ML estimates for possibly hypothetical materials (not first-principles results):

ML-r2SCAN, quasi-harmonic to first order run on La2In2Si3 in P4_2mc finished: direction-averaged linear expansion coefficient αL(300 K) computed with the r2SCAN functional = 12.8 10⁻⁶/K
ML-r2SCAN, quasi-harmonic to first order run on Zn2Cd8Co7Cu14Ge in R3m finished: direction-averaged linear expansion coefficient αL(300 K) computed with the r2SCAN functional = 18.2 10⁻⁶/K
ML-DFT (r2SCAN) run on TiWCo6 in P4/mmm finished: mean linear CTE at 300 K = 9.4 10⁻⁶/K
ML-DFT (r2SCAN) run on Hf3V2FeSi3 in Pnma finished: mean linear CTE at 300 K = 7.5 10⁻⁶/K